Machine-learning estimates.

When a (1 0 0)-oriented PtZnAs surface (No. 216) is calculated with ML-r²SCAN, the surface energy per unit area is 0.83 J m⁻².
When LiMnTiCl6 (No. 9) is calculated with ML-r²SCAN+U+rVV10, the valence-band hole effective mass is 9.4 mₑ.
When indium on the zinc site (In_Zn) in CaZn2Sb2 (No. 164) is calculated with ML-r²SCAN+rVV10 with HSE06 band edges (remark: further charges may be stable), the acceptor ionization energy (0/-) is 0.36 eV.
We ran ML-r²SCAN+rVV10 on the Ta2O5(100) (B-type pentoxide structure)/Ir(001) interface (remark: this method failed a lab check) and found that its interfacial cleavage energy is 1.58 J m⁻².
When bilayer TaBr2 is calculated with ML-r²SCAN+rVV10 (remark: this method failed a lab check), the reversible work of separation per unit interface area is 0.244 J m⁻².
We ran ML-r²SCAN+rVV10 on the Ta-terminated Ta2AlC(0001) (211 MAX structure)/Rh(111) interface (remark: this method failed a lab check) and found that its interfacial cleavage energy is 6.32 J m⁻².
When ZrZnAsN (R-3m) is calculated with ML-HSE06, the predicted electronic band gap is 0.30 eV.
When amorphous Hf0.8Dy0.2O1.9 on top of InGaAs2 is calculated with ML-r²SCAN with hybrid band edges (remark: a learned potential made the glass; this method failed a lab check; 4f levels left out), the conduction band discontinuity (insulator relative to the semiconductor) is 2.87 eV.